Estimates, from a fitted model

compound | ML-estimated energy gap [electronvolts]
Mg2SrP3 is 1.36
Sn0.09Ge0.91Se (Pnma) is 1.10
Al3TlTeSe2S2 is 2.44
TbLaO3 is 5.25
La3CuAl2S8 is 2.52
CdKTe is 1.50
WPr3Br3O6 is 3.27
Lu0.55Tb0.45AsO4 is 5.46
Na2ZnSn2Se6 is 2.14
LiFeSi1.94Ge0.06O6 is 2.87
BiMg2VO6 is 2.94
Ca3Fe1.96Mg0.04Si3O12 is 2.86
Al4SiSe4 is 2.39
Nb0.98Na0.02FeO3 is 0.97
TmTl3Te3 is 0.73
RuNdSr2O6 is 1.41
ZrFeO2.88S0.12 is 1.84
Na2Cd3(GeS4)2 is 2.87
Ga3K3Si7S20 is 3.72
NaAuP2S6 is 2.19
O2S2 is 3.51
K2Mg3Sn2S8 is 2.75
RbGaO2 is 4.88
Cs2InAlSe4 is 2.87
Mg2Si0.16Sn0.84 is 0.40
CrCsS3 is 1.33
Li2MgGeS4 is 3.43
Fe3Li3La4Y3S15 is 1.17
BiNa2Cl5 is 3.27
Bi2GeSrSe6 is 0.92
Ho2S2Se is 2.72
Pb0.9Sr0.1Se (Fm-3m, #225) is 0.42